Surrogate-model predictions for possibly hypothetical materials (not first-principles results):

We ran ML-DFT-r2SCAN on EuCr₂As₂ [I4/mmm] and found that its plasma frequency is 2.9 eV.
We ran ML-DFT-r2SCAN on CaSc5In6 [Immm] and found that its plasma frequency is 3.2 eV.